Within ML-HSE06 with spin–orbit coupling, Al<sub>0.6875</sub>Ga<sub>0.3125</sub>As<sub>0.5</sub>Sb<sub>0.5</sub>/In<sub>x</sub>Al<sub>1−x</sub>P (x = 0.9375) (substrate: InP(001)) (remark: this method failed a lab check) is found to have a valence band offset (Al<sub>0.6875</sub>Ga<sub>0.3125</sub>As<sub>0.5</sub>Sb<sub>0.5</sub> relative to In<sub>0.9375</sub>Al<sub>0.0625</sub>P) of 0.57 eV. amorphous germanium aluminum oxide (Ge<sub>0.79</sub>Al<sub>0.21</sub>O<sub>1.895</sub>) was studied in ML-r²SCAN (remark: a learned potential made the glass), where its ε<sub>s</sub> equals 6.30.